Estimates for ideal, clean interfaces

compound; functional; remark; work of separation W_sep [J/m²]
PtSi(011)/Hf3Si2(100) interface; ML-estimated r2SCAN+rVV10; -; 3.34
Ti3SiC2(0001)/CaMg2N2(0001) interface; ML-estimated r2SCAN+rVV10; this method failed a lab check: work of separation; 1.57
Zr(0001)/Sn(100) interface; ML-estimated r2SCAN+rVV10; -; 3.17
Ca(110)/LaMg2(110) interface; ML-estimated r2SCAN+rVV10; -; 1.3
TiGe2(111)/CuSe2(001) interface; ML-estimated r2SCAN+rVV10; -; 1.21
Al(100)/ThN(111) interface; ML-estimated r2SCAN+rVV10; -; 2.69
Ti3AlN(110)/TaN(10-10) (P-62m) interface; ML-estimated r2SCAN+rVV10; -; 5.64
P63/mmc Ru2B3(10-10) on R-3m HgIn(11-20); ML-estimated r2SCAN+rVV10; -; 2.02